Rough figures, taken from calculations and perturbed at random

With approximate DFT (r2SCAN), we obtain for V_{O}-mediated N_{O} diffusion in polar orthorhombic HfO₂ (q=+1) a migration barrier (along [0 0 1]) of 1.25 eV.
Calculations on F on C's site next to Si on C's site in 4H-SiC (P63mc) with approximate hybrid DFT (HSE06) yield a transition level below conduction band (+3/+1) of 3.14 eV.
With approximate hybrid DFT (HSE06), we obtain for the (Cl_{O} + Ti_{Ga}) complex in beta-Ga₂O₃ a transition level above valence band (+2/+1) of 2.79 eV.
With approximate DFT (r2SCAN), we obtain for diffusion of interstitial B in bulk 2H-WSe₂ (q=+1) a migration barrier (within the (0 0 1) plane) of 1.18 eV.